Approximate values from a learned model for real and hypothetical materials

Within ML-r2SCAN+rVV10 with HSE06 band edges, antifluorite Na2Te (110)/tetragonal Tb2O2Te (101), coincidence cell 2 (remark: 4f levels left out) is found to have a valence offset (film less substrate) of -0.60 eV.
Within ML-r2SCAN+rVV10 with HSE06 band edges, monoclinic Cu2GeS3 (010)/orthorhombic LaCrO3 (100) is found to have a valence offset (film less substrate) of 2.01 eV.